{"formula": "LaW2Al20", "sg": "Fd-3m", "xc": "ML-r²SCAN", "interband ε2 (0.75 eV)": 96}
{"formula": "Zr3Nb18Zn4Ir4", "sg": "I-4m2, no. 119", "xc": "ML-r²SCAN", "resistivity times mean free path along best axis [×10⁻¹⁶ Ω m²]": 14.1}